Output of a DFT surrogate for possibly hypothetical materials

ML-r2SCAN+rVV10 and r2SCAN run on tetragonal HgMgSi2As4 [I-4, tetragonal] finished: maximum TSM electromechanical coupling k² = 0.5 %
ML-r2SCAN run on triclinic Mg2PO4Br [P1, triclinic] finished: maximum TSM electromechanical coupling k² = 7.8 %